Learned estimates of DFT results

When Co3PdN (space group Pm-3m) is calculated with ML-r2SCAN, the Young's modulus of elasticity is 239 GPa.
When orthorhombic Sc₂Zn₃Al₃ (space group Pmmm, orthorhombic) is calculated with ML-r2SCAN, the reflectivity for light of wavelength 633 nm is 55.2 %.